Predictions of a model fitted to DFT for known or invented materials (not simulated directly):

crystal, symmetry, theory, result
TbNiCaN, P4/nmm, ML-r2SCAN meta-GGA, elastic modulus c33 128 GPa
Ag3Sc3ZrS8, R-3m, ML-r2SCAN shifted to the HSE06 gap, Abbe number V_d 8
Y3BaPt2, Pm, ML-r2SCAN meta-GGA, estimated band gap including spin-orbit coupling 0.0 eV
NaMg4P3, R-3m, ML-r2SCAN meta-GGA, birefringence Δn 0.18